triclinic Rb2NaGe2H9Se4O18 (space group P1), (322)-oriented surface | ML-r2SCAN+rVV10 | ionization energy: 6.54 eV
orthorhombic UH2S2O2 (space group Cmce), (001)-oriented surface | ML-r2SCAN+U | ionization energy: 6.14 eV
orthorhombic silicon diphosphide (SiP2) (space group Pnma), (101)-oriented surface | ML-r2SCAN+rVV10 | ionization energy: 5.75 eV
Er2SiO5 (space group C2/c), (10-1) surface | ML-r2SCAN+rVV10 (remark: 4f levels left out) | ionization energy: 7.09 eV
rhombohedral LiPa3O8 (space group R-3m), (0001)-oriented surface | ML-r2SCAN+rVV10 | ionization energy: 6.22 eV
Ca2GaFeO5 (space group Pnma), (001) surface | ML-DFT (r2SCAN) | ionization energy: 5.26 eV
orthorhombic rubidium tetrachloromanganate(II) (Rb2MnCl4) (space group Pbam), (111)-oriented surface | ML-DFT (r2SCAN) | ionization energy: 5.09 eV
cubic AgMgP (space group F-43m), (110)-oriented surface | ML-DFT (r2SCAN) | ionization energy: 4.50 eV
monoclinic ordered Zr0.5Ti0.5O2 (space group C2/m), (100)-oriented surface | ML-r2SCAN+rVV10 | ionization energy: 8.02 eV
monoclinic Cs2SiSe3 (space group P21/c), (100)-oriented surface | ML-DFT (r2SCAN) | ionization energy: 4.10 eV
tetragonal AgZnAlS3 (space group I-42d), (110)-oriented surface | ML-DFT (r2SCAN) | ionization energy: 6.31 eV
LuOSe (space group C2/m), (310) surface | ML-DFT (r2SCAN) | ionization energy: 4.83 eV
Cs2MgBr4 (space group I4/mmm), (001) surface | ML-r2SCAN+rVV10 | ionization energy: 5.79 eV
triclinic Mg3Cu6Sn3GeTe6S8 (space group P-1), (12-2)-oriented surface | ML-r2SCAN+rVV10 | ionization energy: 5.28 eV
tetragonal Ag2HgSnTe4 (space group I-42m), (001)-oriented surface | ML-DFT (r2SCAN) | ionization energy: 5.07 eV
tetragonal Cs2AlTe2Cl (space group I-4m2), (112)-oriented surface | ML-DFT (r2SCAN) | ionization energy: 4.43 eV
Ca3V2O8 (space group I41/a), (121) surface | ML-DFT (r2SCAN) | ionization energy: 6.74 eV
orthorhombic CdSnAsP (space group I212121), (110)-oriented surface | ML-r2SCAN+rVV10 | ionization energy: 5.30 eV
GeSbSe (space group C2/m), (100) surface | ML-r2SCAN+D4 | ionization energy: 4.74 eV
monoclinic NiOF (space group P21/c), (100)-oriented surface | ML-DFT (r2SCAN) | ionization energy: 6.92 eV
orthorhombic BiInTe (space group Pnma), (121)-oriented surface | ML-r2SCAN+rVV10 | ionization energy: 5.08 eV
orthorhombic Tl2MoO6 (space group Pbcn), (010)-oriented surface | ML-DFT (r2SCAN) | ionization energy: 7.39 eV
orthorhombic K2CaO2 (space group Pbcn), (100)-oriented surface | ML-r2SCAN+rVV10 | ionization energy: 2.37 eV
pyrochlore samarium zirconate, (110)-oriented surface | ML-DFT (r2SCAN) (remark: 4f levels left out) | ionization energy: 5.50 eV